# Values estimated by a neural network for real and hypothetical materials (not first-principles results)

Within ML-r2SCAN, hexagonal Zr4Re2NiIr3Ru6C4 (P-6m2) is found to have a lowest bulk plasmon energy of 14 eV.
monoclinic Ca2MoTaN4 (P2/m) was studied in ML-r2SCAN, where its reflectivity for light of wavelength 550 nm equals 34 %.